Machine-learning estimates, not calculations

At the ML-estimated HSE06 level, a single O vacancy and S substituting for O side by side in hexagonal GeO2 (remark: shallow levels aren't counted) shows a location of ε(+2/0) above the valence band edge of 2.66 eV. According to surrogate HSE06, Sn on Ga's site next to interstitial N in zinc-blende GaP (remark: shallow levels aren't counted) has a location of ε(+1/0) above the valence band edge of 0.51 eV. According to ML-predicted r2SCAN, Cr on the Co site paired with a Co vacancy in CoSi2 (fluorite-type) has an energy barrier for diffusion (excluding formation) of 2.57 eV. At the estimated HSE06 level, the nearest-neighbour pair of interstitial O and one Re atom in place of a host Hf atom in monoclinic HfO2 (space group P21/c) shows a binding energy in the neutral charge state of 2.64 eV. At the ML-estimated HSE06 level, Sn on Ga's site next to a vacancy of Ga in CuAu-I ordered InGaAs2 (space group P-4m2) (an ordered alloy) shows a binding energy associated with Sn_Ga(+1) + v_Ga(-3) → Sn_Ga–v_Ga(-2) of 0.86 eV. According to ML-HSE06, interstitial Re atoms in the +2 charge state in BAs (space group F-43m) (zinc-blende) has an energy barrier for diffusion (excluding formation) of 2.22 eV. At the surrogate r2SCAN level, interstitial Re atoms carrying total charge +3 in Al2O3 (space group C2/m) (θ-phase) shows a migration enthalpy of 1.67 eV. At the ML-HSE06 level, the O interstitial adjacent to a vacant N site in wurtzite GaN (space group P63mc) (remark: shallow levels aren't counted) shows a transition level above valence band (+1/-1) of 2.08 eV. At the ML-predicted HSE06 level, the first-neighbour pair formed by the C_N substitutional defect and Mn occupying one Al site in wurtzite AlN shows a binding energy evaluated at the conduction band's bottom of -0.81 eV. At the estimated HSE06 level, the B_Zn-Ga_S complex in zinc-blende ZnS (space group F-43m) shows a charge-neutral pair binding energy of 3.07 eV. According to estimated HSE06, substitutional Na on the Al site and W occupying one Al site side by side in rhombohedral LaAlO3 (space group R-3c) has a binding energy associated with Na_Al(-2) + W_Al(0) → Na_Al–W_Al(-2) of 0.13 eV. At the estimated HSE06 level, P on Zr's site next to W on Zr's site in monoclinic ZrO2 shows a pair binding energy for a Fermi level at the host's own trapped hole's level of 0.2 eV.